ML-HSE06 gives Ba4In4Se9O3 (C2) an optical dielectric constant of 5.42.

ML-HSE06 gives ordered CsK3Mo0.5W0.5S5 (P-1) an optical dielectric constant of 3.95.

ML-HSE06 gives SbS(PS4) (P4/n) an optical dielectric constant of 5.52.

ML-r2SCAN predicts that Sc2WN4 (I-4m2) has an optical dielectric constant of 8.1.

ML-r²SCAN and r²SCAN+rVV10 gives SnS (Imm2) an optical dielectric constant of 10.7.

ML-r2SCAN gives FeBi6O4(IO4)4 (C2/m) an optical dielectric constant of 5.75.

ML-r2SCAN gives Zn5Se4O (I-4m2) a r2SCAN high-frequency relative permittivity of 6.30.

ML-r2SCAN gives Cs2Rb2PdTe2Cl2 (Cmcm) a r2SCAN high-frequency relative permittivity of 4.90.

ML-r2SCAN predicts that CsH2PO4·2H2O (P212121) has an optical dielectric constant of 2.24.

ML-r²SCAN+U and HSE06 predicts that Ba3Ni2SeO9 (R3m) has an optical dielectric constant of 4.66.

ML-HSE06 gives RuScMoO6 (P-31c) an optical dielectric constant of 7.95.

ML-HSE06+D3 predicts that SnSbSeOF (C2/m) has an optical dielectric constant of 7.28.